Estimates, from a fitted model

Columns: ML-estimated bulk modulus K [gigapascals]; ML-estimated thermal conductivity κ [W/(cm K)]
Ga2PtAu2 139, 0.27
Sr5Fe4O12 134, 0.032
CoNdGa 73, 0.049
Y2CdRe3Ge5 134, 0.034
HgS0.1Te0.9 46.6, 0.0071
ScF2 87, 0.079
La3Cr4Ag4Br3O17 64, 0.011
Be4Ge2O7(OH)2 [Cmc21] 77, 0.071